Estimates for ideal, clean interfaces

ML-predicted r²SCAN+rVV10 predicts that P6/mmm SrPd5(10-10) on P63/mmc Dy(0001) has a work of separation of 4.21 J/m2.